Output of a DFT surrogate for materials that may not exist.

Task: estimate the ML-r2SCAN with HSE06 band edges result for a N-site vacancy (VN) in Cd2Os(CN)6 (No. 162) (in the growth environment that most promotes this defect) (remark: further charges may be stable).
Answer: formation energy ΔE_f with the Fermi level at the center of the bandgap 2.22 eV

Task: estimate the ML-r2SCAN with HSE06 band edges result for a vanadium substitutional on Sn in ZrSn7O16 (No. 71) (in the growth environment that most promotes this defect) (remark: further charges may be stable).
Answer: formation energy ΔE_f with the Fermi level at the center of the bandgap 0.21 eV

Q: What does ML-r2SCAN with HSE06 band edges give for N on O's site in InVO4 (Cmcm) (in the growth that favours it most) (remark: further charges may be stable)?
A: The formation energy ΔE_f with the Fermi level at the center of the bandgap is 3.46 eV.

Q: What does an ML model of the study of a defect (r2SCAN+rVV10, against HSE06's band edges) give for interstitial H in PbSnTe2 (P4/mmm) (remark: further charges may be stable)?
A: The ΔE_f of the defect at midgap under optimal growth conditions for its formation is 1.61 eV.

Task: estimate the ML-r2SCAN with HSE06 band edges result for an O-site vacancy (VO) in Ca2SiO4 (No. 62) (in the growth environment that most promotes this defect) (remark: further charges may be stable).
Answer: formation energy ΔE_f with the Fermi level at the center of the bandgap 0.85 eV

Q: What does an ML model of the study of a defect (r2SCAN, against HSE06's band edges) give for interstitial Li in Sc2In4O9 (P-3c1) (remark: further charges may be stable)?
A: The ΔE_f of the defect at midgap under optimal growth conditions for its formation is -0.17 eV.

Q: What does ML-r2SCAN with HSE06 band edges give for interstitial La in Na2La2TeO7 (R-3) (in the growth that favours it most) (remark: further charges may be stable)?
A: The formation energy ΔE_f with the Fermi level at the center of the bandgap is 4.58 eV.

Task: estimate the ML-r2SCAN with HSE06 band edges result for S on the Se site (SSe) in CuAlSeS (No. 24) (in the growth environment that most promotes this defect) (remark: further charges may be stable).
Answer: formation energy ΔE_f with the Fermi level at the center of the bandgap 0.01 eV

Q: What does ML-r2SCAN+rVV10 with HSE06 band edges give for S on As's site in Sr3Al2As4 (C2/c) (in the growth that favours it most) (remark: further charges may be stable)?
A: The formation energy ΔE_f with the Fermi level at the center of the bandgap is 0.97 eV.

Q: What does an ML model of the study of a defect (r2SCAN, against HSE06's band edges) give for H in an interstitial position (H_i) in hafnon (HfSiO4) (remark: further charges may be stable)?
A: The ΔE_f of the defect at midgap under optimal growth conditions for its formation is 1.84 eV.

Task: estimate the ML-r2SCAN with HSE06 band edges result for H in an interstitial position (H_i) in double perovskite La2MgPtO6 (in the growth environment that most promotes this defect) (remark: further charges may be stable).
Answer: formation energy ΔE_f with the Fermi level at the center of the bandgap 1.71 eV

Q: What does an ML model of the study of a defect (r2SCAN, against HSE06's band edges) give for a Ga substitutional on Ti (GaTi) in Ti2SnO6 (No. 162) (remark: further charges may be stable)?
A: The ΔE_f of the defect at midgap under optimal growth conditions for its formation is 0.71 eV.

Task: estimate the ML-r2SCAN with HSE06 band edges result for a Rb substitutional on Ba (RbBa) in BaMoO3(SeO3) (No. 14) (in the growth environment that most promotes this defect) (remark: further charges may be stable).
Answer: formation energy ΔE_f with the Fermi level at the center of the bandgap 0.58 eV

Task: estimate the ML-r2SCAN with HSE06 band edges result for I on the N site (IN) in Mg8B5N10I (No. 74) (in the growth environment that most promotes this defect) (remark: further charges may be stable).
Answer: formation energy ΔE_f with the Fermi level at the center of the bandgap 3.14 eV

Q: What does ML-r2SCAN with HSE06 band edges give for a Se-site vacancy (VSe) in BaW2SeO9 (No. 4) (in the growth environment that most promotes this defect) (remark: further charges may be stable)?
A: The formation energy ΔE_f with the Fermi level at the center of the bandgap is 4.06 eV.

Task: estimate the ML-r2SCAN+rVV10 with HSE06 band edges result for As on the B site (AsB) in InBAs2 (No. 160) (in the growth environment that most promotes this defect) (remark: further charges may be stable).
Answer: formation energy ΔE_f with the Fermi level at the center of the bandgap 1.32 eV

Task: estimate the ML-r2SCAN with HSE06 band edges result for a Cs-site vacancy (VCs) in Cs3Pb2CuF9 (No. 12) (in the growth environment that most promotes this defect) (remark: further charges may be stable).
Answer: formation energy ΔE_f with the Fermi level at the center of the bandgap 0.17 eV

Task: estimate the ML-r2SCAN with HSE06 band edges result for a N substitutional on O (NO) in BaZn3O4 (No. 8) (in the growth environment that most promotes this defect) (remark: further charges may be stable).
Answer: formation energy ΔE_f with the Fermi level at the center of the bandgap 2.18 eV

Q: What does ML-r2SCAN with HSE06 band edges give for Cl on O's site in Bi2Ti4O11 (C2/c) (in the growth that favours it most) (remark: further charges may be stable)?
A: The formation energy ΔE_f with the Fermi level at the center of the bandgap is 1.08 eV.

Task: estimate the ML model of the study of a defect (r2SCAN, against HSE06's band edges, with one trapped carrier's self-interaction removed) result for a Cu substitutional on Sn (CuSn) in ordered MgSn0.5Si0.5P2 (No. 82) (remark: further charges may be stable).
Answer: ΔE_f of the defect at midgap under optimal growth conditions for its formation 2.59 eV

Q: What does ML-r2SCAN+rVV10 with HSE06 band edges give for Ag in an interstitial position (Ag_i) in EuGd2Se4 (No. 122) (in the growth environment that most promotes this defect) (remark: further charges may be stable)?
A: The formation energy ΔE_f with the Fermi level at the center of the bandgap is 1.70 eV.

Task: estimate the ML model of the study of a defect (r2SCAN+rVV10, against HSE06's band edges, with one trapped carrier's self-interaction removed) result for an As substitutional on Sb (AsSb) in ordered In0.5Al0.5Sb (No. 115) (remark: further charges may be stable).
Answer: ΔE_f of the defect at midgap under optimal growth conditions for its formation 0.13 eV

Task: estimate the ML-r2SCAN with HSE06 band edges result for O in an interstitial position (O_i) in CdZn2S3 (No. 9) (in the growth environment that most promotes this defect) (remark: further charges may be stable).
Answer: formation energy ΔE_f with the Fermi level at the center of the bandgap 2.00 eV

Task: estimate the ML-r2SCAN with HSE06 band edges result for an O-site vacancy (VO) in C14H10O8 (No. 15) (in the growth environment that most promotes this defect) (remark: further charges may be stable).
Answer: formation energy ΔE_f with the Fermi level at the center of the bandgap 1.25 eV